Predictions of a model fitted to DFT for materials that may not exist (not simulated directly)

[ML-r2SCAN meta-GGA] HfRhPtMn (#216) (remark: without LO-TO splitting): highest optical phonon frequency at Γ = 196 cm⁻¹
[ML-r2SCAN meta-GGA] SrMgIn2As2Rh3 (P-3m1) (remark: without LO-TO splitting): highest optical phonon frequency at Γ = 264 cm⁻¹
[ML-r²SCAN+rVV10] BiGa7Se12 (C2/m) (remark: without LO-TO splitting): highest optical phonon frequency at Γ = 305 cm⁻¹
[ML-r²SCAN+rVV10] Sc3InSe2S4 (P-3m1) (remark: without LO-TO splitting): highest optical phonon frequency at Γ = 357 cm⁻¹
[ML-r²SCAN+rVV10] Zr4ScPb7O20 (P-1) (remark: without LO-TO splitting): highest optical phonon frequency at Γ = 696 cm⁻¹
[ML-r2SCAN meta-GGA] BaMg3S4 (#25) (remark: without LO-TO splitting): highest optical phonon frequency at Γ = 385 cm⁻¹
[ML-r2SCAN meta-GGA] NiZrTeO6 (#149) (remark: without LO-TO splitting): highest optical phonon frequency at Γ = 742 cm⁻¹
[ML-r²SCAN0] VRu2O6 (Cmmm) (remark: without LO-TO splitting): highest optical phonon frequency at Γ = 774 cm⁻¹
[ML-r2SCAN meta-GGA] InGe2TaO8 (#119) (remark: without LO-TO splitting): highest optical phonon frequency at Γ = 914 cm⁻¹
[ML-r²SCAN+U] InNaP2O7 (#14) (remark: without LO-TO splitting): highest optical phonon frequency at Γ = 1243 cm⁻¹
[ML-r2SCAN meta-GGA] AlBiSr2O6 (#14) (remark: without LO-TO splitting): highest optical phonon frequency at Γ = 712 cm⁻¹
[ML-r2SCAN meta-GGA] Ag2Cd(SO4)2·2H2O (#14) (remark: without LO-TO splitting): highest optical phonon frequency at Γ = 3273 cm⁻¹